Surrogate-model predictions

Within surrogate HSE06, a nearest-neighbor pair of a H_i interstitial and boron replacing a hafnium atom in hafnon, HfSiO4 (remark: shallow levels aren't counted) is found to have a ε(+1/0) measured down from the conduction band edge of 6.78 eV.
Within ML-HSE06, a complex of Ga at an As site and Ti in place of one Ga atom in zinc-blende GaAs is found to have an energy released by the reaction Ga_As(-1) + Ti_Ga(0) → Ga_As–Ti_Ga(-1) of 1.03 eV.